Estimated by a model fitted to DFT

ML-estimated HSE predicts that the vacancy-Se pair (V_O–Se_O) in cubic Sc2O3 (Ia-3, #206) (remark: shallow levels aren't counted) has a transition level ε(+/0) measured from the VBM of 4.3 eV.
ML-HSE predicts that Cd on Zr's site next to Ti on Hf's site in HfZrO4 (Pc) (an ordered alloy) (remark: shallow levels aren't counted) has a transition level ε(3-/4-) measured from the VBM of 5.41 eV.
ML-HSE gives the N-H pair (N_i–H_i) in InGaZnO4 (P2/m, #10) (ordered alloy) (remark: shallow levels aren't counted) a transition level ε(+/0) measured from the VBM of 1.36 eV.
ML-HSE predicts that Ga on Al's site next to interstitial Co in alpha-Al2O3 (R-3c) (remark: shallow levels aren't counted) has a transition level ε(-/2-) measured from the VBM of 7.91 eV.
surrogate HSE gives the Co-Y pair (Co_i–Y_B) in h-BN (P63/mmc, #194) (remark: shallow levels aren't counted) a transition level ε(2+/+) measured from the VBM of 1.39 eV.
ML-HSE gives the W-B pair (W_Si–B_C) in beta-SiC (remark: shallow levels aren't counted) a transition level ε(+/0) measured from the VBM of 1.99 eV.
ML-HSE gives Y on Al's site next to interstitial Cr in wurtzite AlN (P63mc) (remark: shallow levels aren't counted) a transition level ε(+/0) measured from the VBM of 3.77 eV.
ML-HSE gives the Se-Cd pair (Se_N–Cd_Si) in β-Si3N4 (P63/m, #176) (remark: shallow levels aren't counted) a transition level ε(+/0) measured from the VBM of 0.56 eV.
estimated HSE gives In on Hf's site next to a vacancy of Hf in monoclinic HfO2 (P21/c) (remark: shallow levels aren't counted) a transition level ε(-/3-) measured from the VBM of 2.12 eV.
surrogate HSE predicts that the O-N pair (O_i–N_O) in β-Ga2O3 (remark: shallow levels aren't counted) has a transition level ε(3+/2+) measured from the VBM of 1.23 eV.
ML-HSE gives the Cr-Al pair (Cr_i–Al_Sn) in rutile SnO2 (remark: shallow levels aren't counted) a transition level ε(+/0) measured from the VBM of 2.82 eV.
surrogate HSE predicts that the Lu-La pair (Lu_W–La_W) in 2H-WS2 (P63/mmc, #194) (remark: shallow levels aren't counted) has a transition level ε(2-/3-) measured from the VBM of 1.45 eV.
ML-predicted HSE gives Li on Ga's site next to W on Ga's site in wurtzite GaN (P63mc) (remark: shallow levels aren't counted) a transition level ε(0/-) measured from the VBM of 2.8 eV.
surrogate HSE gives Ti on Hf's site next to Zr on Hf's site in HfSiO4 (I41/amd) (remark: shallow levels aren't counted) a transition level ε(2-/3-) measured from the VBM of 6.74 eV.
estimated HSE gives the Cu-In pair (Cu_i–In_Be) in wurtzite BeO (remark: shallow levels aren't counted) a transition level ε(+/0) measured from the VBM of 6.02 eV.
ML-estimated HSE gives the Na-Al pair (Na_i–Al_Ti) in rutile TiO2 (P42/mnm, #136) (remark: shallow levels aren't counted) a transition level ε(+/0) measured from the VBM of 0.35 eV.
ML-estimated HSE gives the Si-Ni pair (Si_Ge–Ni_Ge) in argutite (GeO2) (remark: shallow levels aren't counted) a transition level ε(-/2-) measured from the VBM of 1.83 eV.
ML-estimated HSE gives the O-In pair (O_Ge–In_Ge) in Ge (remark: shallow levels aren't counted) a transition level ε(0/-) measured from the VBM of 0.57 eV.
ML-HSE gives the Li-S pair (Li_i–S_As) in GaAs (remark: shallow levels aren't counted) a transition level ε(2+/0) measured from the VBM of 1.14 eV.
surrogate HSE gives Cd on Si's site next to S on O's site in alpha-quartz SiO2 (P3221) (remark: shallow levels aren't counted) a transition level ε(-/2-) measured from the VBM of 4.33 eV.
estimated HSE gives the vacancy-Hf pair (V_In–Hf_In) in bixbyite In2O3 (remark: shallow levels aren't counted) a transition level ε(+/2-) measured from the VBM of 1.74 eV.
ML-estimated HSE gives the N-Cl pair (N_i–Cl_O) in A-type La2O3 (remark: shallow levels aren't counted) a transition level ε(2+/0) measured from the VBM of 2.43 eV.
ML-estimated HSE predicts that the Cr-Si pair (Cr_i–Si_Sb) in GaSb (remark: shallow levels aren't counted) has a transition level ε(+/0) measured from the VBM of 0.26 eV.
ML-predicted HSE gives the O-Nb pair (O_P–Nb_Ga) in GaP (remark: shallow levels aren't counted) a transition level ε(0/-) measured from the VBM of 1.54 eV.